Calculated results with some random noise added

The Hf–B complex (Hf_Si–B_Si) in alpha-quartz SiO₂ [P3₂21] was studied in approximate HSE (remark: the host may rearrange around B_Si–Hf_Si(+1)), where its binding energy E_b (> 0 is attractive) for B_Si⁺ + Hf_Si⁰ → (B_Si–Hf_Si)⁺ equals 0.3 eV.
The vacancy–C complex (V_B–C_B) in cubic BN was studied in approximate HSE (remark: v_B(-3) may not be converged), where its binding energy E_b (> 0 is attractive) for C_B⁺ + V_B³⁻ → (C_B–V_B)²⁻ equals 2.29 eV.
The N–Al complex (N_O–Al_Ga) in ZnGaInO₄ [P2/m] (ordered arrangement of the alloy atoms) was studied in approximate HSE, where its binding energy E_b (> 0 is attractive) for Al_Ga⁰ + N_O⁰ → (Al_Ga–N_O)⁰ equals 0.26 eV.
F on O's site next to N on O's site in cubic Y2O3 [Ia-3] was studied in approximate HSE, where its binding energy E_b (> 0 is attractive) for F_O⁺ + N_O⁻ → (F_O–N_O)⁰ equals 0.12 eV.